Machine-learning estimates, not calculations

{"compound": "Pm-3m NdCd(110) on R-3c LaAlO3(01-12)", "method": "ML-estimated r2SCAN+rVV10", "remark": "this method failed a lab check: work of separation", "work per unit area to separate the interface into two free surfaces [J m⁻²]": 1.81}
{"compound": "HfRu(100)/HfO2(010) [Pbca] interface", "method": "ML-estimated r2SCAN+rVV10", "remark": "this method failed a lab check: work of separation", "work per unit area to separate the interface into two free surfaces [J m⁻²]": 3.24}
{"compound": "Be(0001) in contact with WSi2(101)", "method": "ML-estimated r2SCAN+rVV10", "remark": "this method has passed no lab check, and failed one on pairs that react", "reversible work per unit area to separate the interface into two free surfaces [J m⁻²]": 2.84}
{"compound": "Rb2PbCl6(110)/cubic HfO2(110) interface", "method": "ML-estimated r2SCAN+rVV10", "work per unit area to separate the interface into two free surfaces [J m⁻²]": 0.43}
{"compound": "CoPt(100)/TiRe(111) interface", "method": "ML-estimated r2SCAN+rVV10", "work per unit area to separate the interface into two free surfaces [J m⁻²]": 5.61}
{"compound": "Pd(111)/LiTa3O8(110) interface", "method": "ML-estimated r2SCAN+rVV10", "remark": "this method failed a lab check: work of separation", "work per unit area to separate the interface into two free surfaces [J m⁻²]": 0.67}
{"compound": "Pa(101)/ZrNi3(0001) interface", "method": "ML-estimated r2SCAN+rVV10", "work per unit area to separate the interface into two free surfaces [J m⁻²]": 4.33}
{"compound": "FeP2(001)/LiNbO2(0001) interface", "method": "ML-estimated r2SCAN+rVV10", "work per unit area to separate the interface into two free surfaces [J m⁻²]": 1.24}
{"compound": "Mg2PN3(100)/CdAs2(110) interface", "method": "ML-estimated r2SCAN+rVV10", "work per unit area to separate the interface into two free surfaces [J m⁻²]": 0.9}
{"compound": "Sc(0001) on Hf-ended SrHfO3(101) (orthorhombic perovskite structure)", "method": "ML-estimated r2SCAN+rVV10", "remark": "this method failed a lab check: a work of adhesion's change between two substrates", "reversible work per unit area to separate the interface into two free surfaces [J m⁻²]": 1.95}
{"compound": "Cu2CdGeTe4(001)/Cs2GeF6(110) interface", "method": "ML-estimated r2SCAN+rVV10", "work per unit area to separate the interface into two free surfaces [J m⁻²]": 0.19}
{"compound": "Ir4Si5(001)/fcc Co(110) interface", "method": "ML-estimated r2SCAN+rVV10", "work per unit area to separate the interface into two free surfaces [J m⁻²]": 4.54}
{"compound": "Ir(001) in contact with Sr2TiO4(001)", "method": "ML-estimated r2SCAN+rVV10", "remark": "this method failed a lab check: a work of adhesion's change between two substrates", "reversible work per unit area to separate the interface into two free surfaces [J m⁻²]": 1.34}
{"compound": "MgAl2Se4(0001)/AlAs(111)A interface", "method": "ML-estimated r2SCAN+rVV10", "work per unit area to separate the interface into two free surfaces [J m⁻²]": 0.37}
{"compound": "NbP(101)/Hf3Al3C5(0001) interface", "method": "ML-estimated r2SCAN+rVV10", "work per unit area to separate the interface into two free surfaces [J m⁻²]": 2.98}
{"compound": "LaPt2(111)/Ca2SnO4(010) interface", "method": "ML-estimated r2SCAN+rVV10", "remark": "this method failed a lab check: work of separation", "work per unit area to separate the interface into two free surfaces [J m⁻²]": 2.59}
{"compound": "AlB2-type YSi2(11-20)/Ni3N(0001) interface", "method": "ML-estimated r2SCAN+rVV10", "work per unit area to separate the interface into two free surfaces [J m⁻²]": 3.59}
{"compound": "P-3m1 Ti2O(10-10) on P-3m1 BaMg2Bi2(0001)", "method": "ML-estimated r2SCAN+rVV10", "remark": "this method failed a lab check: work of separation", "work per unit area to separate the interface into two free surfaces [J m⁻²]": 2.18}
{"compound": "RhTe(10-10)/Ca(100) interface", "method": "ML-estimated r2SCAN+rVV10", "work per unit area to separate the interface into two free surfaces [J m⁻²]": 2.28}
{"compound": "La(001) on CaMoO4(001) (scheelite structure)", "method": "ML-estimated r2SCAN+rVV10", "remark": "this method failed a lab check: a work of adhesion's change between two substrates", "reversible work per unit area to separate the interface into two free surfaces [J m⁻²]": 1.59}
{"compound": "Pd4Se(100)/hexagonal Co(0001) interface", "method": "ML-estimated r2SCAN+rVV10", "work per unit area to separate the interface into two free surfaces [J m⁻²]": 3.4}
{"compound": "P63/mmc Zr(0001) on I-42m Ag2ZnSnS4(001)", "method": "ML-estimated r2SCAN+rVV10", "remark": "this method failed a lab check: work of separation", "work per unit area to separate the interface into two free surfaces [J m⁻²]": 3.18}
{"compound": "Sr(0001)/cubic HfO2(111) interface", "method": "ML-estimated r2SCAN+rVV10", "remark": "this method failed a lab check: work of separation", "work per unit area to separate the interface into two free surfaces [J m⁻²]": 0.96}
{"compound": "YbPd(110)/BaAgSb(10-10) interface", "method": "ML-estimated r2SCAN+rVV10", "remark": "this method failed a lab check: work of separation", "work per unit area to separate the interface into two free surfaces [J m⁻²]": 1.06}
{"compound": "PdHg(101)/cubic CuI(100) interface", "method": "ML-estimated r2SCAN+rVV10", "remark": "this method failed a lab check: work of separation", "work per unit area to separate the interface into two free surfaces [J m⁻²]": 0.69}
{"compound": "LaCuOS(102)/AgLaOS(102) interface", "method": "ML-estimated r2SCAN+rVV10", "work per unit area to separate the interface into two free surfaces [J m⁻²]": 1.68}
{"compound": "VIr3(111)/SrAl4O7(100) interface", "method": "ML-estimated r2SCAN+rVV10", "remark": "this method failed a lab check: work of separation", "work per unit area to separate the interface into two free surfaces [J m⁻²]": 1.3}
{"compound": "ZrRh3(111)/BaMg2Sb2(10-11) interface", "method": "ML-estimated r2SCAN+rVV10", "remark": "this method failed a lab check: work of separation", "work per unit area to separate the interface into two free surfaces [J m⁻²]": 1.91}
{"compound": "P63/mmc PtSn(10-11) on I4/mmm NbGa3(101)", "method": "ML-estimated r2SCAN+rVV10", "work per unit area to separate the interface into two free surfaces [J m⁻²]": 2.68}
{"compound": "Fm-3m LaP(100) on Fm-3m Rb2PtCl6(100)", "method": "ML-estimated r2SCAN+rVV10", "work per unit area to separate the interface into two free surfaces [J m⁻²]": 0.23}
{"compound": "Pm-3m LaMg(110) on P21/c ZrO2(110)", "method": "ML-estimated r2SCAN+rVV10", "remark": "this method failed a lab check: work of separation", "work per unit area to separate the interface into two free surfaces [J m⁻²]": 1.53}
{"compound": "Fd-3m LaPt2(110) on F-43m AlAs(100)", "method": "ML-estimated r2SCAN+rVV10", "remark": "this method failed a lab check: work of separation", "work per unit area to separate the interface into two free surfaces [J m⁻²]": 2.24}